Surrogate-model predictions

compound  functional  remark  work of separation [J/m²]
P-43m Cu3VSe4(100) deposited on P42/mmc PtS(101)  ML-predicted r2SCAN+rVV10  -  0.68
Fm-3m YP(100) deposited on Pnnm RuAs2(010)  ML-predicted r2SCAN+rVV10  this method failed a lab check: work of separation  0.98
P63/mmc Hf3Al3C5(0001) deposited on R-3 CrGeTe3(0001)  ML-predicted r2SCAN+rVV10  this method failed a lab check: work of separation  1.53
TiN(001)/Sr-terminated SrZrO3(010) (orthorhombic perovskite type) interface  ML-predicted r2SCAN+rVV10  this method failed a lab check: a work of adhesion's change between two substrates  1.1
Fd-3m LaRh2(100) deposited on Pm-3m Fe4N(100)  ML-predicted r2SCAN+rVV10  -  4.08
P4/mmm FePt(100) deposited on Cmcm HfSi2(010)  ML-predicted r2SCAN+rVV10  -  5.12
Pnma PtGe(001) deposited on Cmce CoGe2(201)  ML-predicted r2SCAN+rVV10  -  2
P6/mmm NbB2(11-20) deposited on Fm-3m Pt(100)  ML-predicted r2SCAN+rVV10  -  5.12
I4/mmm In(101) on Fm-3m NaBr(100)  ML-predicted r2SCAN+rVV10  this method failed a lab check: work of separation  0.26
P4/mcc NbTe4(111) on Pm-3m TiIr3(111)  ML-predicted r2SCAN+rVV10  -  2.53
Pmc21 InGaN2(100) [wurtzite (11-20)] deposited on C2/m AlNbO4(001)  ML-predicted r2SCAN+rVV10  -  0.96
Pm-3m NbIr3(110) deposited on Fm-3m Na2Se(110)  ML-predicted r2SCAN+rVV10  this method failed a lab check: work of separation  1.63
P-4m2 AlGaAs2(001) [zincblende (100)] deposited on I-4 ZnIn2Se4(100)  ML-predicted r2SCAN+rVV10  -  0.66
P42/n Zr3Ge(100) deposited on P6/mmm NbB2(0001)  ML-predicted r2SCAN+rVV10  -  5.28
P42/mnm TiO2(100) deposited on C2/c SnNb2O6(001)  ML-predicted r2SCAN+rVV10  -  0.6
Fm-3m Ca(100) deposited on I41/a SrWO4(101)  ML-predicted r2SCAN+rVV10  this method failed a lab check: work of separation  0.81
P4/mmm FePt(101) deposited on Pm-3m HoTl(110)  ML-predicted r2SCAN+rVV10  -  3.07
Fd-3m Ti2C(100) on Cmcm YGe3(010)  ML-predicted r2SCAN+rVV10  -  2.77
P63/mmc AuSn(10-10) deposited on P42/mnm IrO2(110)  ML-predicted r2SCAN+rVV10  -  1.63
P-6m2 InSe(0001) on R-3m RbHoS2(0001)  ML-predicted r2SCAN+rVV10  -  0.21
I4/mmm TiH2(101) on P63/mcm Zr5Ge3(10-10)  ML-predicted r2SCAN+rVV10  -  2.69
P63/mmc Pt2Si3(0001) on Fm-3m ZrN(100)  ML-predicted r2SCAN+rVV10  -  2.37
Pnma TiSi(110) deposited on P42/mnm MnF2(110)  ML-predicted r2SCAN+rVV10  this method failed a lab check: work of separation  1.1
Pnma PdGe(101) on Pm-3m RuAl(111)  ML-predicted r2SCAN+rVV10  -  4.17